orthorhombic barium calcium sulfide (Ba₃CaS₄) (Cmmm) by ML-r2SCAN+rVV10 and r2SCAN → total integrated IR intensity 3112 km/mol
orthorhombic YHfO₂N (Pnma) by ML-DFT (r2SCAN) → total integrated IR intensity 7079 km/mol
monoclinic Sr₃Ca₃Ga₂GePtO₁₃ (P2₁/c) by ML-DFT (r2SCAN) → total integrated IR intensity 15373 km/mol
orthorhombic Ca₄BiSbS (Cmcm) by ML-r2SCAN+rVV10 and r2SCAN → total integrated IR intensity 2563 km/mol
triclinic silver gallium aluminum sulfide (Ag₃Ga₂AlS₆) (P1) by ML-DFT (r2SCAN) → total integrated IR intensity 3636 km/mol
Rb4SbVO (I4mm) by ML-r2SCAN+rVV10 and r2SCAN → total integrated IR intensity 1413 km/mol
AlS2 (P-1) by ML-r2SCAN+rVV10 and r2SCAN → total integrated IR intensity 1061 km/mol
orthorhombic Y₁₂As₃PS₁₂ (Pmma) by ML-r2SCAN+rVV10 and r2SCAN → total integrated IR intensity 12903 km/mol